A fitted model's guesses for materials that may not exist (not simulated directly)

ML-r²SCAN with HSE06 band edges gives F on O's site in LaNbO4 in C2/c (remark: further charges may be stable) an E(0/-1) - E_VBM of 4.69 eV. ML-HSE06 predicts that a Be atom occupying a B lattice site in PrB3PbS7 in C2 (remark: further charges may be stable; 4f levels left out) has an E(0/-1) - E_VBM of 0.32 eV. ML-r²SCAN+rVV10 with HSE06 band edges gives a Cl atom occupying an O lattice site in SrCaYBiO6 in P-1 (remark: further charges may be stable) an E(0/-1) - E_VBM of 3.00 eV. ML-HSE06 gives F on O's site in Ge23O44(CO4) in C2 (remark: further charges may be stable) an E(0/-1) - E_VBM of 3.82 eV. ML-r²SCAN with HSE06 band edges predicts that an Ir atom occupying a Cr lattice site in C10H6CrO5 in P-1 (remark: further charges may be stable) has an E(0/-1) - E_VBM of 2.71 eV. ML-r²SCAN+rVV10 with HSE06 band edges gives a C atom occupying a Se lattice site in ordered Mg0.25Zn0.75Se in Pmn2_1 (remark: further charges may be stable) an E(0/-1) - E_VBM of 0.79 eV. ML-HSE06 predicts that a Co atom occupying a Ga lattice site in AgGaS2 in I-42d (remark: further charges may be stable) has an E(0/-1) - E_VBM of 0.38 eV. ML-r²SCAN with HSE06 band edges predicts that a N atom occupying a Se lattice site in GeIrSe in P2_1 (remark: further charges may be stable) has an E(0/-1) - E_VBM of 0.34 eV. ML-DD-RSH-CAM gives a C atom occupying an O lattice site in hexagonal Dy2O3 (remark: further charges may be stable; 4f levels left out) an E(0/-1) - E_VBM of 3.74 eV. ML-HSE06 predicts that Mn on Ni's site in NiMnO2 in R-3m (remark: further charges may be stable) has an E(0/-1) - E_VBM of 2.88 eV. ML-DD-RSH-CAM predicts that a Ni atom occupying a Zn lattice site in Zn3In2Se6 in R3 (remark: further charges may be stable) has an E(0/-1) - E_VBM of 2.14 eV. ML-HSE06 gives a N atom occupying a Te lattice site in Cd3TeS2 in Fdd2 (remark: further charges may be stable) an E(0/-1) - E_VBM of 0.14 eV. ML-HSE06 predicts that a Zn atom occupying a La lattice site in LaOF in P4/nmm (remark: further charges may be stable) has an E(0/-1) - E_VBM of 1.04 eV. ML-r²SCAN+rVV10 with HSE06 band edges predicts that a vacant F site in BOF in Pca2_1 (remark: further charges may be stable) has an E(0/-1) - E_VBM of 6.73 eV. ML-r²SCAN with HSE06 band edges predicts that Ti on Nb's site in Cu3NbS4 in P-43m (remark: further charges may be stable) has an E(0/-1) - E_VBM of 0.41 eV. ML-HSE06 predicts that a vacant Bi site in KBiP2S6 in P2_1 (remark: further charges may be stable) has an E(0/-1) - E_VBM of 0.99 eV.